Neural-network predictions for known or invented materials (not calculations):

When Br(Se) in germanium(IV) selenide [Fdd2, No. 43] is calculated with ML-DD-RSH-CAM (remark: further charges may be stable), the transition level above valence band (+1/0) is 1.85 eV.